Machine-learning estimates:

With ML-DFT (r2SCAN), we obtain for orthorhombic BaNaSiAgO4 [I222, No. 23] an IR intensity of the most intense mode of 950 km/mol.
With ML-r2SCAN+U+rVV10 and HSE06, we obtain for NH4MgCl3 [P1] an IR intensity of the most intense mode of 1012 km/mol.
Calculations on orthorhombic Zr2PON [Pnma, No. 62] with ML-DFT (r2SCAN) yield an IR intensity of the most intense mode of 1759 km/mol.
With ML-DFT (r2SCAN), we obtain for orthorhombic BaSnS3 [Pnma, No. 62] an IR intensity of the most intense mode of 515 km/mol.
With ML-r2SCAN+U and HSE06, we obtain for orthorhombic Cs2RbFeF6 [Immm, No. 71] an IR intensity of the most intense mode of 561 km/mol.
With ML-DFT (r2SCAN), we obtain for tetragonal SrZnSF [P4/nmm, No. 129] an IR intensity of the most intense mode of 459 km/mol.
Calculations on monoclinic SiSb4Se2S7 [P21, No. 4] with ML-r2SCAN+rVV10 and r2SCAN yield an IR intensity of the most intense mode of 1105 km/mol.
Calculations on orthorhombic FeCoW2O8 [Pmmm, No. 47] with ML-r2SCAN+U and HSE06 yield an IR intensity of the most intense mode of 2696 km/mol.
Calculations on monoclinic Mg2CdTe2Se [C2/c, No. 15] with ML-r2SCAN+rVV10 and r2SCAN yield an IR intensity of the most intense mode of 243 km/mol.
Calculations on LiAlBr3 [P21/m] with ML-r2SCAN+rVV10 and r2SCAN yield an IR intensity of the most intense mode of 290 km/mol.
With ML-DFT (r2SCAN), we obtain for trigonal SrTiTeO6 [P312, No. 149] an IR intensity of the most intense mode of 2601 km/mol.
Calculations on Ca2Al2GeO7 [P21] with ML-DFT (r2SCAN) yield an IR intensity of the most intense mode of 660 km/mol.
With ML-r2SCAN+U and HSE06, we obtain for orthorhombic Na2GaS2(BS3) [Cmcm, No. 63] an IR intensity of the most intense mode of 534 km/mol.
With ML-DFT (r2SCAN), we obtain for monoclinic Ba2Mo4As4SeO26 [P21/c, No. 14] an IR intensity of the most intense mode of 3208 km/mol.
With ML-r2SCAN+rVV10 and r2SCAN, we obtain for orthorhombic CsTlI4 [Pnna, No. 52] an IR intensity of the most intense mode of 63 km/mol.
With ML-r2SCAN+U and HSE06, we obtain for monoclinic CuCdO2 [C2/m, No. 12] an IR intensity of the most intense mode of 637 km/mol.